Output of a DFT surrogate for known or invented materials (not first-principles results).

Ti2Ga (space group I4/mmm) | ML-r²SCAN | P-wave velocity VP 5.84 km/s
cubic Rh6Y2SiB (space group Fm-3m, cubic) | ML-r²SCAN | ρλ 16.0 ×10⁻¹⁶ Ω m²
rhombohedral BiGa6Sb (space group R3m, rhombohedral) | ML-r²SCAN | magnetization M 0.000 Bohr magnetons per atom
RbLaS2 (0001) (R-3m)/LaAlO3 (110) (Pm-3m) | ML-r2SCAN+rVV10 | interface dipole potential -0.87 eV